Q: What does ML-r2SCAN+rVV10 give for melt-quenched amorphous Zr<sub>0.46</sub>Si<sub>0.27</sub>Ge<sub>0.17</sub>B<sub>0.1</sub>O<sub>x</sub> (remark: a learned potential made the glass)?
A: The formation energy relative to the pure elements is -3.00 eV per atom.

Task: estimate the ML-HSE06+SOC result for In<sub>0.1875</sub>Ga<sub>0.8125</sub>As<sub>0.0625</sub>Sb<sub>0.9375</sub>/Al<sub>x</sub>Ga<sub>1−x</sub>Sb (x = 0.625), pseudomorphic on GaAs<sub>0.1</sub>Sb<sub>0.9</sub>(110) (remark: this method failed a lab check).
Answer: valence band discontinuity ΔE<sub>v</sub> (positive if higher in In<sub>0.1875</sub>Ga<sub>0.8125</sub>As<sub>0.0625</sub>Sb<sub>0.9375</sub>) 0.29 eV